Machine-learning estimates for real and hypothetical materials (not calculations).

With ML-r2SCAN+rVV10, we obtain for melt-quenched amorphous 73.1SnO2·14.3In2O3·12.6CaO (remark: a learned potential made the glass) a Young's modulus E of 117 GPa. Calculations on Rb2AgF5 (space group P4/mmm, #123) with ML-r²SCAN yield an effective mass of electrons of 1.2 mₑ. Calculations on a SnO (001) (P4/nmm)/NiO (100) (Fm-3m) heterostructure with ML-r2SCAN+rVV10 with HSE06 band edges yield a valence band offset (SnO relative to NiO) of 1.3 eV. With ML-r2SCAN+rVV10 with HSE06 band edges, we obtain for the CuZn (110)–fluorite-structured BaF2 (110) interface an E_c − E_F at the interface of 3.7 eV. Calculations on Hf3Al on top of SiO2 with ML-r²SCAN (remark: a learned potential made the glass) yield a work per unit area to separate the interface without relaxation of 2.6 J m-2. Calculations on melt-quenched amorphous Ge18As10Sb20Te30Se22 with ML-HSE (remark: a learned potential made the glass) yield a predicted band gap excluding tail states of 1.5 eV. Calculations on an InGaAs2 channel with a SiO2 dielectric with ML-r2SCAN with hybrid band edges, after melting in r2SCAN (remark: this method failed a lab check) yield an electron tunneling barrier of 4.6 eV. With ML-r2SCAN+rVV10, we obtain for Na2SrNpBr8 (space group Pccn, #56) an effective mass (holes) of 9 mₑ.